Machine-learning estimates, not calculations

ML-HSE06 gives the Cu interstitial adjacent to a single Y atom replacing Hf in Hf0.5Zr0.5O2 in hafnia's polar orthorhombic form, with Hf and Zr in alternate (001) planes a binding energy of the complex formed via Y_Hf(-1) + Cu_i(+1) → Y_Hf–Cu_i(0) of 0.27 eV.
ML-HSE06 predicts that N substituting for Si immediately neighbouring an interstitial Mn atom in diamond cubic Si has a neutral complex dissociation energy of 2.29 eV.
estimated HSE06 predicts that Na substituting for Zn beside Ba replacing a Zn atom in zinc-blende ZnS has a charge-conserving binding energy for Ba_Zn(0) + Na_Zn(-1) + h⁺ → Ba_Zn–Na_Zn(0) of 0.28 eV.
ML-predicted HSE06 gives I substituting for O paired with La substituting for Al at nearest-neighbour distance in alpha-Al2O3 (space group R-3c) an association energy for I_O(+1) + La_Al(+1) → I_O–La_Al(+2) of 0.99 eV.
ML-estimated HSE06 predicts that a complex of a single W atom replacing Zr and an interstitial Cl atom at nearest-neighbour separation in monoclinic ZrO2 (space group P21/c) has a binding energy (positive if they attract) (Fermi level at the conduction band's bottom) of 0.41 eV.
surrogate HSE06 predicts that Fe in place of one Si atom paired with a H interstitial in 4H-SiC has a neutral-state association energy of 2.78 eV.
ML-HSE06 gives the Ti vacancy paired with interstitial Ni at nearest-neighbour distance in anatase TiO2 a binding energy (positive if they attract) (Fermi level at the conduction band's bottom) of 1.08 eV.
ML-estimated HSE06 gives an extra Be atom between lattice sites next to Nb substituting for Hf in HfO2 (space group Pca21) a binding energy for Nb_Hf(-1) + Be_i(-2) → Nb_Hf–Be_i(-3) of 0.66 eV.
surrogate HSE06 predicts that a nearest-neighbor pair of a Na_i interstitial and a chlorine interstitial in cubic GaAs has a binding energy (positive if they attract) (between neutral defects) of 1.22 eV.
surrogate HSE06 gives N on O's site next to P on La's site in hexagonal La2O3 (space group P-3m1) a fixed-charge binding energy for N_O(+3) + P_La(+2) → N_O–P_La(+5) of 0.84 eV.
ML-HSE06 predicts that a complex of a Be_i interstitial and interstitial Cl in sinoite (Si2N2O) has a binding energy (positive if they attract) (Be_i(+2) + Cl_i(+1) → Be_i–Cl_i(+3)) of -0.94 eV.
ML-HSE06 gives a single Al atom replacing Mo as a nearest neighbour of Cl occupying one S site in molybdenite (MoS2) (space group P63/mmc) a neutral-state association energy of 1.91 eV.